compound, theory, remark, Schottky barrier height for electrons [eV]
R-3m CdCN2(01-12) contacted by I4/mmm TiAl3(001), ML-r2SCAN+rVV10 with HSE06 band edges, this method failed a lab check, 1.45